# Predictions of a model fitted to DFT for known or invented materials (not calculations)

crystal	functional	remark	mass per unit volume [g cm⁻³]
amorphous Si73Mo18Al9 oxide	ML-r2SCAN+rVV10	a learned potential made the glass	2.7
non-crystalline 75ZrO₂–17HfO₂–8SiO₂ (mol%)	ML-r2SCAN+rVV10	a learned potential made the glass	6.0
non-crystalline 59SiO₂–20.5Y₂O₃–20.5MgO (mol%)	ML-r2SCAN+rVV10	a learned potential made the glass	3.6
amorphous Te53Mo47 oxide	ML-r2SCAN+rVV10	a learned potential made the glass	5.4
non-crystalline Ge₁₄As₁₇Se₄₁Te₂₈	ML-r2SCAN+rVV10	a learned potential made the glass	4.7
non-crystalline Al₀.₈₅Si₀.₀₉Hf₀.₀₆O₁.₀₃₁N₀.₃₆₂	ML-r2SCAN+rVV10	a learned potential made the glass	3.6
amorphous Mo62Nb19Ti19	ML-r2SCAN	a learned potential made the glass	8.6
amorphous Ta34B48Fe18	ML-r2SCAN	a learned potential made the glass	11.7
non-crystalline 64GeO₂–36TiO₂ (mol%)	ML-r2SCAN+rVV10	a learned potential made the glass	3.7
a-Ge₄Al₈₇In₉	ML-r2SCAN+rVV10	a learned potential made the glass	4.2
non-crystalline Si₈Te₈₂Se₁₀	ML-r2SCAN+rVV10	a learned potential made the glass	5.3
non-crystalline Ga₁₉Te₇₀Si₁₁	ML-r2SCAN+rVV10	a learned potential made the glass	5.1
amorphous Si54Sc46 oxide	ML-r2SCAN+rVV10	a learned potential made the glass	2.9
amorphous Cu57Al26Ta17 oxide	ML-r2SCAN+rVV10	a learned potential made the glass	5.7
non-crystalline Ta₀.₈₄Y₀.₁₆O₁.₅₃₂N₀.₅₃₈	ML-r2SCAN+rVV10	a learned potential made the glass	8.0
non-crystalline Hf₀.₆₁Al₀.₃₉O₀.₈₂₉N₀.₆₅₁	ML-r2SCAN+rVV10	a learned potential made the glass	7.8
non-crystalline 95.3HfO₂–4.7Al₂O₃ (mol%)	ML-r2SCAN+rVV10	a learned potential made the glass	9.1
non-crystalline 60.6SiO₂–33ZrO₂–6.4K₂O (mol%)	ML-r2SCAN+rVV10	a learned potential made the glass	3.1
amorphous In49Sb37Ga14 oxide	ML-r2SCAN+rVV10	a learned potential made the glass	6.4
non-crystalline 36Y₂O₃–24Sc₂O₃–40ZrO₂ (mol%)	ML-r2SCAN+rVV10	a learned potential made the glass	4.9
non-crystalline 18.3In₂O₃–33.1ZnO–27.2GeO₂–21.3SiO₂ (mol%)	ML-r2SCAN+rVV10	a learned potential made the glass	5.1
non-crystalline 45.3SnO₂–44.2ZnO–10.5Ga₂O₃ (mol%)	ML-r2SCAN+rVV10	a learned potential made the glass	6.1
a-Ca₃₇Hf₆₃	ML-r2SCAN	a learned potential made the glass	7.7
non-crystalline 57HfO₂–25GeO₂–18ZrO₂ (mol%)	ML-r2SCAN+rVV10	a learned potential made the glass	7.4
non-crystalline 78.1ZrO₂–17.7HfO₂–4.2Ga₂O₃ (mol%)	ML-r2SCAN+rVV10	a learned potential made the glass	6.2
non-crystalline 59Bi₂O₃–41Al₂O₃ (mol%)	ML-r2SCAN+rVV10	a learned potential made the glass	6.9
amorphous Ni89Si11 oxide	ML-r2SCAN+rVV10	a learned potential made the glass	5.2
amorphous Zr38Mg28Si24Y10 oxide	ML-r2SCAN+rVV10	a learned potential made the glass	4.2
non-crystalline 77TiO₂–23ZnO (mol%)	ML-r2SCAN+rVV10	a learned potential made the glass	4.2
non-crystalline 71.8TeO₂–28.2La₂O₃ (mol%)	ML-r2SCAN+rVV10	a learned potential made the glass	5.7
amorphous Si54Ti36B10 oxide	ML-r2SCAN+rVV10	a learned potential made the glass	2.6
non-crystalline 35.1La₂O₃–64.9SiO₂ (mol%)	ML-r2SCAN+rVV10	a learned potential made the glass	4.8